Surrogate-model predictions

| formula | symmetry | case | functional | remark | result |
|---|---|---|---|---|---|
| baddeleyite-type HfO<sub>2</sub> | - | Ti<sub>Hf</sub>–Ni<sub>Hf</sub> pair | ML-predicted HSE06 | - | binding energy (positive if they attract) (Ni_Hf(-2) + Ti_Hf(-1) → Ni_Hf–Ti_Hf(-3)) -0.24 eV |
| 3C-SiC | F-43m, cubic | H<sub>i</sub>–P<sub>C</sub> pair | surrogate HSE06 | - | binding energy (positive if they attract) (P_C(+1) + H_i(+1) → P_C–H_i(+2)) -0.39 eV |
| wurtzite AlN | P63mc | Li on Al's site next to Sn on Al's site | surrogate HSE06 | shallow levels aren't counted | transition level above valence band (-1/-3) 5.41 eV |
| α-Al<sub>2</sub>O<sub>3</sub> | - | Zr<sub>Al</sub>–Fe<sub>Al</sub> pair | ML-estimated HSE06 | shallow levels aren't counted | transition level above valence band (-2/-3) 7.88 eV |
| monoclinic ZrO<sub>2</sub> | - | Mg<sub>Zr</sub>–Fe<sub>Zr</sub> pair | estimated HSE06 | - | binding energy (positive if they attract) (Fe_Zr(+1) + Mg_Zr(0) → Fe_Zr–Mg_Zr(+1)) 0.49 eV |
| Si | - | Mn<sub>i</sub>–Cu<sub>i</sub> pair | ML-HSE06 | shallow levels aren't counted | transition level above valence band (+2/+1) 0.52 eV |